Surrogate-model predictions

{"formula": "tetragonal V₅Si₃(101) on top of cubic LaRh₂(111)", "xc": "estimated r²SCAN+rVV10", "work of separation [J m-2]": 3.6}
{"formula": "cubic SrTl(110) on top of tetragonal Pb₂ZrTiO₆(100) [perovskite (110)]", "xc": "estimated r²SCAN+rVV10", "remark": "this method failed a lab check: work of separation", "work of separation [J m-2]": 1.9}